Machine-learning estimates, not calculations

| crystal | space group | system | functional | result |
|---|---|---|---|---|
| CuAu-type GaInAs2 | - | nearest-neighbor Si_In–Cu_In pair, an ordered alloy | ML-predicted HSE06 | binding energy of the complex (energy released on pairing) for (Cu_In-Si_In)[0] formed from Cu_In[-1] + Si_In[+1] 0.36 eV |
| wurtzite aluminum nitride | - | nearest-neighbor B_Al–As_N pair | surrogate HSE06 | binding energy of the complex (energy released on pairing) for (As_N-B_Al)[+2] formed from As_N[+2] + B_Al[0] 1.97 eV |
| alpha-quartz silica | P3221 | nearest-neighbor Se_O–Lu_Si pair | ML-predicted HSE06 | binding energy of the complex (energy released on pairing) for Fermi energy at the conduction band edge 0.33 eV |
| diamond cubic silicon | - | nearest-neighbor B_Si–As_Si pair | ML-HSE06 | binding energy of the complex (energy released on pairing) for (As_Si-B_Si)[0] formed from As_Si[+1] + B_Si[-1] 0.37 eV |
| zinc blende indium phosphide | F-43m | nearest-neighbor As_In–As_In pair | ML-HSE06 | binding energy of the complex (energy released on pairing) for (As_In-As_In)[0] formed from As_In[0] + As_In[0] 0.36 eV |
| sinoite (disilicon dinitride oxide) | - | nearest-neighbor H_i–Fe_Si pair | estimated HSE06 | binding energy of the complex (energy released on pairing) for (Fe_Si-H_i)[-1] formed from Fe_Si[-1] + H_i[0] 2.3 eV |
| 2H-MoS2 | P63/mmc | Ca on Mo's site next to Y on Mo's site | ML-predicted HSE06 | binding energy of the complex (energy released on pairing) for neutral pair from neutral constituents 1.14 eV |
| 4H-silicon carbide | - | nearest-neighbor V_Si–P_Si pair | ML-HSE06 | binding energy of the complex (energy released on pairing) for (P_Si-V_Si)[-2] formed from P_Si[+1] + V_Si[-3] 1.6 eV |
| rhombohedral LaAlO3 | R-3c | Zn on La's site next to Zn on La's site | ML-HSE06 | binding energy of the complex (energy released on pairing) for (Zn_La-Zn_La)[-4] formed from Zn_La[-3] + Zn_La[-1] 0.1 eV |
| c-indium oxide | - | nearest-neighbor V_In–P_In pair | ML-estimated HSE06 | binding energy of the complex (energy released on pairing) for (P_In-V_In)[+2] formed from P_In[+2] + V_In[0] 1.38 eV |
| α-Al2O3 | R-3c | Ta on Al's site next to interstitial Cl | ML-predicted HSE06 | binding energy of the complex (energy released on pairing) for (Ta_Al-Cl_i)[-1] formed from Ta_Al[0] + Cl_i[-1] 1.24 eV |
| monoclinic gallium oxide | - | nearest-neighbor V_Ga–Mo_Ga pair | ML-predicted HSE06 | binding energy of the complex (energy released on pairing) for (Mo_Ga-V_Ga)[-2] formed from Mo_Ga[+1] + V_Ga[-3] 1.54 eV |
| zirconium silicate | I41/amd | nearest-neighbor Ga_Si–F_O pair | ML-estimated HSE06 | binding energy of the complex (energy released on pairing) for (F_O-Ga_Si)[0] formed from F_O[+1] + Ga_Si[-1] 0.94 eV |
| C-type scandium oxide | - | nearest-neighbor V_O–Mg_Sc pair | estimated HSE06 | binding energy of the complex (energy released on pairing) for (Mg_Sc-V_O)[0] formed from Mg_Sc[-1] + V_O[+1] 0.46 eV |
| polar orthorhombic hafnium oxide | Pca21 | nearest-neighbor Sr_Hf–Re_Hf pair | ML-HSE06 | binding energy of the complex (energy released on pairing) for (Re_Hf-Sr_Hf)[-6] formed from Re_Hf[-4] + Sr_Hf[-2] -0.95 eV |
| zinc blende gallium arsenide | F-43m | nearest-neighbor Cu_Ga–Ca_Ga pair | ML-HSE06 | binding energy of the complex (energy released on pairing) for Fermi energy at the valence band edge 0.26 eV |
| baddeleyite (zirconia) | - | nearest-neighbor H_i–Li_Zr pair | ML-estimated HSE06 | binding energy of the complex (energy released on pairing) for Fermi level at the host's own trapped hole's level 0.15 eV |
| cubic calcium fluoride | - | nearest-neighbor Ga_Ca–Ga_Ca pair | ML-predicted HSE06 | binding energy of the complex (energy released on pairing) for (Ga_Ca-Ga_Ca)[+2] formed from Ga_Ca[+1] + Ga_Ca[+1] -0.02 eV |
| MgO | Fm-3m | F on O's site next to interstitial Be | ML-HSE06 | binding energy of the complex (energy released on pairing) for (F_O-Be_i)[+3] formed from F_O[+1] + Be_i[+2] -0.94 eV |
| zinc blende gallium antimonide | F-43m | nearest-neighbor V_Ga–Ca_Ga pair | ML-estimated HSE06 | binding energy of the complex (energy released on pairing) for (Ca_Ga-V_Ga)[-3] formed from Ca_Ga[-1] + V_Ga[-2] -0.05 eV |
| α-tin monoxide | P4/nmm | nearest-neighbor Cl_i–C_Sn pair | estimated HSE06 | binding energy of the complex (energy released on pairing) for neutral pair from neutral constituents 1.41 eV |
| h-BN | - | complex of zinc substituting for boron and a vacant nitrogen site | ML-predicted HSE06 | binding energy of the complex (energy released on pairing) for (Zn_B-V_N)[+1] formed from Zn_B[0] + V_N[+1] 3.31 eV |
| α-beryllium oxide | - | nearest-neighbor C_i–F_O pair | ML-predicted HSE06 | binding energy of the complex (energy released on pairing) for (F_O-C_i)[+1] formed from F_O[+1] + C_i[0] 1.05 eV |
| carbon | Fd-3m | nearest-neighbor Li_i–N_C pair | surrogate HSE06 | binding energy of the complex (energy released on pairing) for (N_C-Li_i)[+2] formed from N_C[+1] + Li_i[+1] -0.99 eV |
| diamond-cubic germanium | Fd-3m | nearest-neighbor Fe_i–S_Ge pair | ML-estimated HSE06 | binding energy of the complex (energy released on pairing) for (S_Ge-Fe_i)[+1] formed from S_Ge[0] + Fe_i[+1] 0.91 eV |
| beta-silicon nitride | - | nearest-neighbor P_N–Hf_Si pair | ML-HSE06 | binding energy of the complex (energy released on pairing) for (Hf_Si-P_N)[+2] formed from Hf_Si[0] + P_N[+2] 0.81 eV |
| ceria (CeO2) | Fm-3m | nearest-neighbor V_O–Sn_Ce pair | estimated HSE06 | binding energy of the complex (energy released on pairing) for Fermi energy at mid-gap 0.49 eV |
| hexagonal La2O3 | P-3m1 | Li on La's site next to Mo on La's site | ML-estimated HSE06 | binding energy of the complex (energy released on pairing) for (Li_La-Mo_La)[+1] formed from Li_La[-2] + Mo_La[+3] 1.19 eV |